Estimates, from a fitted model

In contrast, NdV0.8Bi0.2O4 has an ML-estimated fundamental gap of 3.67 electron volts.
The ML-estimated E_g of Mn2PO4OH is 4.65 eV (room temperature).
fwiw the ML-estimated bandgap of SbI2.94N0.06 is 2.2 eV
Slide 4: TlBr3 at a glance
ML-estimated electron affinity EA: 4.5 eV
entry: Cs3Zr7AlCl20 (R-3c, #167) | ML-estimated lattice parameter a | 13.0 Å
Bear in mind that Sn0.8Ge0.2Se has an ML-estimated band gap energy of 0.77 eV.
The ML-estimated thermal conductivity shown by Co2O3 (R-3c, #167) is 30.0 W/(m K).
Fe(HO)3 has a room-temperature ML-estimated volume per atom of 8.20 Å³.
The ML-estimated formation energy of KH5O3 is -1.20 eV per atom at ambient temperature.
Typical value at room temperature, ML-estimated Poissons ratio of La0.42Ho2.58NbO7: 0.27
W0.85Mo0.15Se2 has a room-temperature ML-estimated IP of 5.3 electron volts.
ML-estimated elastic modulus E [TiSi0.04C0.96] = 469 gigapascals